* Hf4SnC2P (P-6m2): ML-DFT (r2SCAN) ρ(300 K) 19.2 μΩ cm
* Cu(001)/NiGe(111): ML-r2SCAN+rVV10 (remark: this method failed a lab check) interface separation energy 2.77 J/m^2